crystal, symmetry, system, method, remark, result
(10-10) LiCoS2 surface, "P63mc, hexagonal", -, ML-r2SCAN, -, E_surf 0.77 J m-2
Ti6Rh5Ge, "Immm, orthorhombic", -, ML-r2SCAN, -, bulk modulus B_0 189 GPa
MgZn3Ag29Au6, "I4/mmm, tetragonal", -, ML-r2SCAN, -, electron-phonon resistivity at 300 K 4.30 micro-ohm cm
amorphous Ga14Ge19Se42S25 (at.%), -, -, ML-r²SCAN+D3, a learned potential made the glass, ΔE_form -0.33 eV atom⁻¹
ZnGa3GeP5, C2221, -, ML-r2SCAN, -, r2SCAN electronic dielectric constant 9.9
V2H contact to In2AsP(001), -, -, ML-r²SCAN with HSE06 band edges, this method failed a lab check, barrier height Φ_Bn 0.00 eV
(130) AcZnAsO surface, "Ibam, orthorhombic", from the bulk band edges, ML-r2SCAN, -, ionization potential 3.63 eV
ScMgAsS, "R3m, rhombohedral", -, ML-HSE06, -, estimated VBM–CBM gap 0.77 eV